Estimated by a model fitted to DFT

With ML-predicted r²SCAN+rVV10, we obtain for Fm-3m Co(110) on C2/c LaNbO4(110) (remark: this method failed a lab check: work of separation) a W$_{sep}$ of 1.03 J/m2.
With ML-predicted r²SCAN+rVV10, we obtain for Fm-3m ScS(100) on P-3m1 HfS2(0001) (remark: this method failed a lab check: work of separation) a W$_{sep}$ of 0.72 J/m2.
Calculations on cubic KCl (100) on a tetragonal FeF$_2$ (101) substrate with ML-predicted r²SCAN+rVV10 yield a W$_{sep}$ of 0.53 J/m2.
With ML-predicted r²SCAN+rVV10, we obtain for CoAl(110) on O-ended PtCoO2(0001) (delafossite structure) (remark: this method has passed no lab check, and failed one on pairs that react) a W$_{sep}$ of 3.74 J/m2.